Estimates, from a fitted model

Columns: ML-estimated lattice thermal conductivity [W/mK]; ML-estimated highest phonon frequency [cm-1]; ML-estimated atomic volume [Å³/atom]; ML-estimated energy of formation [eV/atom]; ML-estimated thermal conductivity [W/(m K)]
GeMo₂O | 8.0 499 13.5 -0.77 21.5
Mg₃AlGa₂Si₃As₉ | 9.7 422 23 -0.43 4.84
hexagonal lithium nickel arsenide Li₅NiAs₂ (P6₃/mmc, hexagonal) | 2.19 443 15.1 -0.65 9.9
Ba9Ca3Ga3Sb11 | 0.82 211 36 -1.06 0.80
chromium tin telluride CrSnTe₃ | 1.54 249 29 -0.31 1.20
strontium magnesium antimonide Sr₂MgSb₂ | 1.35 232 33 -1.03 1.15
intermetallic TaCo₂Cu | 11.9 278 12.5 -0.18 47.9
LuMo6S8 | 3.94 419 17.8 -0.96 2.29
Ba₂TiSe₂Te₂ | 0.79 311 32 -1.70 0.55
Ca2ZnSb2 | 1.38 226 28 -0.86 1.44
trigonal terbium ytterbium manganese antimonide Tb₀.₀₅Yb₀.₉₅Mn₂Sb₂ (P3̄m1, trigonal) | 2.76 204 26 -0.55 2.97
Zr₅Si₃As | 12.0 395 18.3 -1.07 15.1
cubic CeP₉Co₄Ge₃ (Im3̄, cubic) | 8.1 437 15.1 -0.59 7.7
potassium terbium cadmium telluride KTbCdTe₃ | 0.87 169 34 -1.19 0.83
Pr₀.₉Fe₄Sb₁₀.₂As₁.₈ | 1.35 270 21 -0.24 1.55
Ag0.003Cu0.007Tb2SSe2 | 2.25 270 25 -2.22 1.38